| Formula | Symmetry | Case | Functional | Remark | Result |
|---|---|---|---|---|---|
| Ir (001)/AlN (10−10) (wurtzite type) interface | - | - | ML-r2SCAN+rVV10 | this method failed a lab check | work of separation 3.32 J m⁻² |
| As3Pd14SiSnSr2 | I4mm | - | ML-r2SCAN | - | estimated energy gap 0.00 eV |
| amorphous silicon zirconium boron oxide (Si0.61Zr0.22B0.17O1.915) | - | - | ML-r2SCAN with HSE06's shift | a learned potential made the glass; this method failed a lab check | estimated Tauc bandgap Eg 5.97 eV |
| amorphous hafnium aluminum tantalum oxide (Hf0.51Al0.42Ta0.07O1.825) | - | - | ML-r2SCAN+rVV10 | a learned potential made the glass | ρ 7.28 g cm⁻³ |
| CaO | P63mc | F on O's site, in the growth that favours it most | ML-r2SCAN with HSE06 band edges | further charges may be stable | E_form (EF at midgap) -1.09 eV |
| Au3Zr electrode on a-ZrO2 | - | - | ML-r2SCAN | a learned potential made the glass; this method failed a lab check | eWF 4.03 eV |
| Zn (0001)/SiO2 (101) (α-cristobalite structure) interface | - | - | ML-r2SCAN+rVV10 with HSE06 band edges | - | n-SBH 3.63 eV |
| Sr6Sn2Te12PtPb3 | P21/m | - | ML-r2SCAN | - | E_form -1.15 eV per atom |
| Ba2Eu3La4Zn6 | Fd-3m | - | ML-r2SCAN | - | modulus of rigidity (G) 18.0 GPa |
| CoSn2 on Si(111), with segregated P | - | - | ML-r2SCAN | - | interfacial energy 0.43 J m⁻² |
| CsGeKLaSi | P-6m2 | Cs_i, at the defect's most favorable μ limit | ML-r2SCAN with HSE06 band edges | further charges may be stable | E_form (EF at midgap) 1.42 eV |
| amorphous Ge35Si9S56 | - | - | ML-HSE06 | a learned potential made the glass | estimated band gap excluding tail states 2.53 eV |
| SiSn (Sn content 6.25%)/SiSn (Sn content 9.375%) interface, coherently strained to (110)-oriented Ge | - | - | ML-HSE06+SOC | this method failed a lab check | Ec(Si0.90625Sn0.09375) - Ec(Si0.9375Sn0.0625) 0.02 eV |
| C15H17AgBr2O2S | P-1 | - | ML-r2SCAN+rVV10 | - | modulus of rigidity (G) 5.1 GPa |
| MnF2 (100) deposited on SnO2 (100) | - | - | ML-r2SCAN+rVV10 | this method failed a lab check | work of separation 2.10 J m⁻² |
| a-Nb0.6Dy0.4O1.8N0.2 on a GaN substrate | - | - | ML-r2SCAN with hybrid band edges | a learned potential made the glass; this method failed a lab check; 4f levels left out | CBO (barrier for electrons) 0.80 eV |
| Cd4Te3S | P-43m | Dy on Cd's site | ML-HSE06 | further charges may be stable; 4f levels left out | (+/0) charge transition level above the VBM 1.43 eV |
| LiMnNO5 | I4/m | - | ML-r2SCAN+U | - | average electron effective mass 3.7 m₀ |
| P-3m1 CaMg2Bi2(0001) on F-43m InP(111)B, fit 2 | - | - | ML-r2SCAN+rVV10 | this method failed a lab check | work of separation 1.22 J m⁻² |
| Cu5RhSc6 | Cmmm | - | ML-r2SCAN | - | bulk modulus B 103 GPa |
| Ag2ScSn | Cmcm | - | ML-PBEsol | - | bulk resistivity at room temperature 27.6 μΩ-cm |
| Al5BaHg2Ho | Cmcm | - | ML-r2SCAN | - | plasma energy ħω_p 3.40 eV |
| monolayer ZrS2 on Rh(110) | - | - | ML-r2SCAN+rVV10 with HSE06 band edges | this method failed a lab check | n-SBH 0.65 eV |
| PSc6Se2Te3 | C2/m | (100) slab | an ML model of the study of adsorption in HSE06 (starting from r2SCAN's structures) | - | E_ads(Cl) from HSE06 -2.02 eV |